Rough figures, taken from calculations and perturbed at random

monoclinic HfO$_{2}$ (P2$_{1}$/c), defect pair of a substitutional niobium impurity at the hafnium site and a substitutional scandium impurity at the hafnium site | approximate HSE06 hybrid DFT | binding energy (positive if they attract) (Nb_Hf(0) + Sc_Hf(-1) → Nb_Hf–Sc_Hf(-1)) -0.16 eV